Estimates only: a machine-learned model predicted what each named method would give, and no value below is a calculation or measurement. Some random noise has been added.

The entry for Pb(111) on AlF3(01-12) (rhombohedral trifluoride structure) with 7.3e14 atoms/cm² of H trapped beneath the film (remark: this method failed a lab check: a work of adhesion's change between two substrates) records the ML-predicted r2SCAN+rVV10 impurity-modified work of separation as 0.4 J/m2.
This section concerns a substitutional B atom where amorphous Al0.7Ca0.3O1.35 meets SiGe3(001) (remark: an idealized interface; a learned potential made the glass), whose energy of segregation (dopant at the optimal interface site minus dopant in the semiconductor) in ML-predicted r2SCAN is -0.5 eV.
ML-predicted r2SCAN | Ni at an interstitial site sitting between the ZrC film and the Si(110) surface (remark: an idealized interface) | segregation energy per dopant atom | -2.1 eV
[ML-predicted r2SCAN] The bulk-to-interface transfer energy (dopant energy at the best interface site minus that in the semiconductor) for the S-on-Si substitution sitting between the PdAs2 (relaxed from COD 9012346) film and the Si(001) surface (remark: an idealized interface) is -1.91 eV.
Property: binding energy (separated minus paired, all defects neutral); system: substitutional Si on the Ti site and W at an interstitial site in adjacent positions in the rutile TiO2 lattice; ML-predicted HSE06 value: 0.7 eV.
Checked the ML-predicted HSE06 defect-pair binding energy for the Fe interstitial immediately neighbouring Ba occupying one Si site in SiGe, ordered as zinc blende (the real alloy is random) (remark: all defects neutral) and got 1.9 eV.
For the pair stabilization energy (energy saved by combining two neutral defects into a neutral complex) of the first-neighbour pair formed by the Ti interstitial and interstitial W in Ge (Fd-3m), ML-predicted HSE06 yields 1.5 eV.
The ML-predicted HSE06 pair dissociation energy (energy needed to split the neutral pair into isolated neutral defects) for substitutional Br on the N site adjacent to substitutional Sb on the N site in bulk hexagonal BN is about 0.7 eV.
Our ML-predicted r2SCAN estimate of the segregation energy (energy change on moving the dopant from inside the semiconductor to its most stable interface site) for one vanadium atom in an interstitial position at the boundary between Si(110) and a film of Al (fcc) (remark: an idealized interface) is about -3.3 eV.
For a system consisting of Mo(110) in contact with LaAlO3(10-14) (rhombohedral perovskite structure) across an interface containing C impurities at 7.4e14 cm⁻² (remark: not checked against measurements), the ML-predicted r2SCAN interfacial work of separation (both surfaces relaxed, impurity retained by the one that binds it more strongly) is 1.0 J/m².
For a system consisting of the Sb(0001)/matlockite-type LaOBr(001) interface with 12.4 H atoms per square nanometre (remark: this method failed a lab check: a work of adhesion's change between two substrates), the ML-predicted r2SCAN+rVV10 work of separation after relaxation is 0.19 J/m².
The ML-predicted r2SCAN+rVV10 number for the impurity-modified work of separation of the Mo(110)/TaN-ended Ta2N(11-21) (ε-Fe2N structure) stack with 7.8e14 atoms/cm² of N between the layers (remark: this method has passed no lab check, and failed one on pairs that react) is 4.03 J/m².
